Surrogate-model predictions

monoclinic HfO2 (space group P21/c), F–La defect pair (F_O–La_Hf) by surrogate HSE06 => binding energy Eb (isolated defects minus complex) for neutral pair from neutral constituents 5.35 eV